Properties predicted by machine learning for possibly hypothetical materials (not first-principles results)

Task: estimate the ML-r2SCAN+rVV10 with HSE06 band edges result for P21/m In6S7 (100) deposited on P4/mmm K2PtCl4 (001), coincidence cell 2.
Answer: valence offset (film less substrate) 0.62 eV

Task: estimate the ML-DFT-r2SCAN result for InNi5Pr (10-10) [P63/mmc].
Answer: adsorption energy of NH3 by r2SCAN -0.90 eV

Q: What does ML-r2SCAN+rVV10 give for Pt3PdS8 [R-3m]?
A: The predicted band gap is 0.71 eV.

Task: estimate the ML-DFT-r2SCAN result for Pd2Mo3In25La5 [P2/m].
Answer: phonon-limited resistivity at 300 K 73 μΩ cm

Task: estimate the ML-DFT-r2SCAN result for V_Al^{×} in Rh3GaZn4AlSc3 [P31m] (Al-rich).
Answer: formation energy 2.09 eV

Q: What does ML-r2SCAN+rVV10 give for Pm-3m CuAu3 (100)/C2221 Y3TaO7 (110) (remark: this method failed a lab check)?
A: The work of separation is 1.27 J/m².

Q: What does ML-r2SCAN, quasi-harmonic to first order give for CrY2LaSe6 [Pbam]?
A: The mean linear thermal expansion at 300 K by r2SCAN is 12.0 10⁻⁶/K.

Task: estimate the ML-DFT-r2SCAN result for the (110) surface of MgTiPd4Zn2 [P4/mmm].
Answer: work function 4.36 eV